{"formula": "InAs/InAlAs (62.5% In) heterojunction (substrate: AlSb(110))", "xc": "ML-HSE06 + spin-orbit coupling", "remark": "this method failed a lab check", "valence band offset of the first layer with respect to the second layer [eV]": 0.1}
{"formula": "AlAs₀.₀₆₂₅P₀.₀₆₂₅Sb₀.₈₇₅/InAlAs (50% In) heterojunction (substrate: GaSb(001))", "xc": "ML-HSE06 + spin-orbit coupling", "remark": "this method failed a lab check", "valence band offset of the first layer with respect to the second layer [eV]": 0.2}
{"formula": "Si0.9375Ge0.03125Sn0.03125/Si0.5Ge0.5 on Si0.25Ge0.75(001)", "xc": "ML-HSE06 + spin-orbit coupling", "remark": "this method failed a lab check", "valence band offset of the first layer with respect to the second layer [eV]": -0.2}
{"formula": "AlAsP (75% P)/HgZnSe (12.5% Hg) heterojunction (substrate: Ge(110))", "xc": "ML-HSE06 + spin-orbit coupling", "remark": "this method failed a lab check", "valence band offset of the first layer with respect to the second layer [eV]": 0.1}